# Predictions of a model fitted to DFT for materials that may not exist

Calculations on the silver (111)–lanthanum phosphate (010) interface with ML-r²SCAN+rVV10 with HSE06 band edges yield an electron barrier of 3.6 eV.

Calculations on Zn(0001) on CdF2(111) (fluorite structure) with ML-r²SCAN+rVV10 with HSE06 band edges yield an electron barrier of 0.3 eV.

With ML-r²SCAN+rVV10 with HSE06 band edges, we obtain for Na(110) on KCl(110) (rock salt structure) an electron barrier of 1.2 eV.

Calculations on the iron (110)–sodium oxide (111) interface with ML-r²SCAN+rVV10 with HSE06 band edges yield an electron barrier of 2.4 eV.

With ML-r²SCAN+rVV10 with HSE06 band edges, we obtain for the magnesium (0001)–rutile-type silica (100) interface an electron barrier of 1.9 eV.

Calculations on Nb(110) on LiF(001) (rock salt structure) with ML-r²SCAN+rVV10 with HSE06 band edges yield an electron barrier of 5.1 eV.

Calculations on the CuAu (101)–corundum-type gallium oxide (11−20) interface with ML-r²SCAN+rVV10 with HSE06 band edges yield an electron barrier of 0.9 eV.

With ML-r²SCAN+rVV10 with HSE06 band edges, we obtain for the copper (111)–Al2SiO5 (101) interface an electron barrier of 2.9 eV.

With ML-r²SCAN+rVV10 with HSE06 band edges, we obtain for the scandium trialuminide (111)–potassium tantalate (110) interface an electron barrier of -0.5 eV.

Calculations on TiAl(101) on LaInO3(100) (orthorhombic perovskite structure) with ML-r²SCAN+rVV10 with HSE06 band edges yield an electron barrier of 0.7 eV.

With ML-r²SCAN+rVV10 with HSE06 band edges, we obtain for the chromium (110)–magnesium tungstate (010) interface an electron barrier of 0.5 eV.

With ML-r²SCAN+rVV10 with HSE06 band edges, we obtain for the palladium (001)–zinc tungstate (010) interface an electron barrier of 1.0 eV.

Calculations on the iridium (001)–lanthanum gallate (010) interface with ML-r²SCAN+rVV10 with HSE06 band edges yield an electron barrier of 2.9 eV.

With ML-r²SCAN+rVV10 with HSE06 band edges, we obtain for the iron (110)–potassium chloride (001) interface an electron barrier of 2.3 eV.

Calculations on the gold (111)–lanthanum gallate (100) interface with ML-r²SCAN+rVV10 with HSE06 band edges yield an electron barrier of 2.6 eV.

Calculations on the Pt3Sn (111)–niobium pentoxide (110) interface with ML-r²SCAN+rVV10 with HSE06 band edges yield an electron barrier of 1.5 eV.

With ML-r²SCAN+rVV10 with HSE06 band edges, we obtain for Sn(100) on In2O3(01−12) (corundum structure) an electron barrier of -0.3 eV.

With ML-r²SCAN+rVV10 with HSE06 band edges, we obtain for the rhodium (001)–lanthanum oxide (0001) interface an electron barrier of 2.5 eV.

Calculations on the magnesium (0001)–lanthanum scandate (001) interface with ML-r²SCAN+rVV10 with HSE06 band edges yield an electron barrier of 1.5 eV.

With ML-r²SCAN+rVV10 with HSE06 band edges, we obtain for the chromium (110)–Pb-terminated lead titanate (100) interface an electron barrier of 0.6 eV.

Calculations on the vanadium (110)–YLF (112) interface with ML-r²SCAN+rVV10 with HSE06 band edges yield an electron barrier of 3.5 eV.

With ML-r²SCAN+rVV10 with HSE06 band edges, we obtain for the lead (001)–sodium chloride (110) interface an electron barrier of 2.8 eV.

Calculations on the CuAu (101)–lanthanum scandate (001) interface with ML-r²SCAN+rVV10 with HSE06 band edges yield an electron barrier of 2.9 eV.

With ML-r²SCAN+rVV10 with HSE06 band edges, we obtain for Fe(110) on YVO4(110) (zircon structure) an electron barrier of 0.4 eV.

Calculations on Sn(100) on V2O5(001) (shcherbinaite structure) with ML-r²SCAN+rVV10 with HSE06 band edges yield an electron barrier of 0.5 eV.

Calculations on the cerium (001)–calcium fluoride (111) interface with ML-r²SCAN+rVV10 with HSE06 band edges yield an electron barrier of 2.1 eV.

Calculations on the thallium (0001)–layered boron nitride-type boron nitride (0001) interface with ML-r²SCAN+rVV10 with HSE06 band edges yield an electron barrier of 2.3 eV.

With ML-r²SCAN+rVV10 with HSE06 band edges, we obtain for the scandium trialuminide (111)–tantalum(V) nitride (011) interface an electron barrier of 0.1 eV.

Calculations on the palladium (001)–potassium bromide (110) interface with ML-r²SCAN+rVV10 with HSE06 band edges yield an electron barrier of 2.4 eV.

Calculations on the lead (111)–thorium dioxide (111) interface with ML-r²SCAN+rVV10 with HSE06 band edges yield an electron barrier of 2.5 eV.

Calculations on the rhodium (111)–tantalum(V) nitride (110) interface with ML-r²SCAN+rVV10 with HSE06 band edges yield an electron barrier of 0.7 eV.

With ML-r²SCAN+rVV10 with HSE06 band edges, we obtain for the silver (001)–calcium zirconate (001) interface an electron barrier of 2.0 eV.